Properties predicted by machine learning for known or invented materials (not first-principles results)

When TlNaK₂Sb₂ (Ibam) is calculated with ML-r2SCAN+SOC, the conduction-electron spin splitting is 0.0 meV.
We ran ML-r2SCAN+SOC on SnBa₂Te₂S₂ (P2₁/m) and found that its conduction-electron spin splitting is 0.0 meV.
When GeTaO₄ (Cc) is calculated with ML-r2SCAN+SOC, the conduction-electron spin splitting is 16.3 meV.
When Sc₂CaSrO₅ (C2/m) is calculated with ML-r2SCAN+SOC, the conduction-electron spin splitting is 0.0 meV.
We ran ML-r2SCAN+SOC on AcYK₂Te₄ (P2/m) and found that its conduction-electron spin splitting is 0.0 meV.
We ran ML-r2SCAN+SOC on ZnCu₂O₄ (I4₁/amd) and found that its conduction-electron spin splitting is 0.0 meV.
When KSe₂ (Cmc2₁) is calculated with ML-r2SCAN+SOC, the conduction-electron spin splitting is 4.6 meV.
When Cs2SiBr6 (Fm-3m) is calculated with ML-r2SCAN+SOC, the conduction-electron spin splitting is 0.0 meV.